Machine-learning estimates, not calculations

Task: estimate the ML-estimated r2SCAN+rVV10 result for Pd₂B(010) deposited on Ca(110).
Answer: ideal work of separation (W_sep) 2.88 J m-2

Q: What does ML-estimated r2SCAN+rVV10 give for Ni₂In₃(0001) deposited on Mg₂Ge(111) (remark: this method failed a lab check: work of separation)?
A: The ideal work of separation (W_sep) is 1.92 J m-2.

Task: estimate the ML-estimated r2SCAN+rVV10 result for I41md NbP(001) on Im-3 IrAs3(110) (remark: this method failed a lab check: work of separation).
Answer: ideal work of separation (W_sep) 3.4 J m-2

Task: estimate the ML-estimated r2SCAN+rVV10 result for P63mc Ru7B3(10-10) on Pnma ZrGe(001).
Answer: ideal work of separation (W_sep) 3.6 J m-2

Task: estimate the ML-estimated r2SCAN+rVV10 result for Ta₄N₅(100) deposited on wurtzite CuI(101̄0) (remark: this method failed a lab check: work of separation).
Answer: ideal work of separation (W_sep) 1.26 J m-2

Task: estimate the ML-estimated r2SCAN+rVV10 result for Th(100) deposited on OsSi(100) (remark: this method failed a lab check: work of separation).
Answer: ideal work of separation (W_sep) 4.06 J m-2

Task: estimate the ML-estimated r2SCAN+rVV10 result for Pm-3m TmAu(111) on I-4 Ni3P(110).
Answer: ideal work of separation (W_sep) 2.77 J m-2

Q: What does ML-estimated r2SCAN+rVV10 give for ScSe(100) deposited on hexagonal Co(101̄0)?
A: The ideal work of separation (W_sep) is 2.64 J m-2.

Q: What does ML-estimated r2SCAN+rVV10 give for Nb₂GaC(0001) deposited on YSi(001)?
A: The ideal work of separation (W_sep) is 3.11 J m-2.

Task: estimate the ML-estimated r2SCAN+rVV10 result for cubic NbN(100) deposited on InI(010) (remark: this method failed a lab check: work of separation).
Answer: ideal work of separation (W_sep) 0.71 J m-2

Task: estimate the ML-estimated r2SCAN+rVV10 result for LaSn₃(111) deposited on Cd(101̄1).
Answer: ideal work of separation (W_sep) 1.26 J m-2

Task: estimate the ML-estimated r2SCAN+rVV10 result for PbSe(110) deposited on GeSe(001).
Answer: ideal work of separation (W_sep) 0.44 J m-2

Task: estimate the ML-estimated r2SCAN+rVV10 result for Pm-3m YbIn(110) on P-6m2 WC(10-11).
Answer: ideal work of separation (W_sep) 2.81 J m-2

Q: What does ML-estimated r2SCAN+rVV10 give for P63/mmc Ti2AlC(0001) on Immm Rb2PtS2(001) (remark: this method failed a lab check: work of separation)?
A: The ideal work of separation (W_sep) is 0.36 J m-2.

Task: estimate the ML-estimated r2SCAN+rVV10 result for P63/mmc Re(10-10) on Pm-3m LuMg(111).
Answer: ideal work of separation (W_sep) 4.01 J m-2

Task: estimate the ML-estimated r2SCAN+rVV10 result for Fm-3m BaO(100) on P21/m ZrSe3(001).
Answer: ideal work of separation (W_sep) 0.44 J m-2